Machine-learning estimates, not calculations

Crystal; Theory; Remark; Interfacial work of separation [J m-2]
P-6m2 WC(10-10) on Pm-3m TlBr(110); ML-r²SCAN+rVV10; this method failed a lab check: work of separation; 0.57